Learned estimates of DFT results for known or invented materials (not calculations)

Calculations on NbCo₃In₂ (P4/mmm, tetragonal) with ML-r2SCAN yield a minimum unscreened plasma energy over polarizations of 1.50 eV.
With ML-r2SCAN, we obtain for CaScB₃O₇ (Cmme, orthorhombic) a r2SCAN band gap without spin-orbit coupling of 4.84 eV.